Machine-learning estimates, not calculations

R3̄m NaHF₂ (011̄2) covered by P6₃/mmc Ti (101̄0) was studied in surrogate r²SCAN+rVV10 (remark: this method failed a lab check: work of separation), where its work of separation W_sep equals 0.9 J m-2.

Pbam Ca₂SnO₄ (101) covered by P6₃mc CdBr₂ (0001) was studied in surrogate r²SCAN+rVV10, where its work of separation W_sep equals 0.3 J m-2.

Within surrogate r²SCAN+rVV10, Cmc2₁ Bi₂GeO₅ (100) covered by Cmc2₁ Rb₂Se₃ (010) is found to have a work of separation W_sep of 0.6 J m-2.

Within surrogate r²SCAN+rVV10, R3̄m KLaTe₂ (0001) covered by P4/mmm FePt (101) (remark: this method failed a lab check: work of separation) is found to have a work of separation W_sep of 0.4 J m-2.

OsO₂ (101) covered by Ti (0001) was studied in surrogate r²SCAN+rVV10 (remark: this method has passed no lab check, and failed one on pairs that react), where its work of separation W_sep equals 6.7 J m-2.

Within surrogate r²SCAN+rVV10, P42/mnm RuO2(110) on P4/mmm TiAl(110) is found to have a work of separation W_sep of 5 J m-2.

Fm-3m MgO(100) on P42/mnm ZnF2(101) was studied in surrogate r²SCAN+rVV10, where its work of separation W_sep equals 0.7 J m-2.

Within surrogate r²SCAN+rVV10, P6₃/mcm Hf₅Ge₃ (101̄0) covered by Fm3̄m Pd (111) is found to have a work of separation W_sep of 5 J m-2.

Within surrogate r²SCAN+rVV10, LiCl (110) covered by Ni (111) (remark: this method failed a lab check: a work of adhesion's change between two substrates) is found to have a work of separation W_sep of 0.7 J m-2.

Within surrogate r²SCAN+rVV10, Fd3̄m HfMo₂ (110) covered by Pm3̄n Cr₃Si (110) is found to have a work of separation W_sep of 5.5 J m-2.

Within surrogate r²SCAN+rVV10, Fm-3m NaH(100) on Pa-3 RuTe2(100) is found to have a work of separation W_sep of 0.4 J m-2.

Fm-3m PtIn2(111) on P63/mcm Hf5Si3(0001) was studied in surrogate r²SCAN+rVV10, where its work of separation W_sep equals 3.5 J m-2.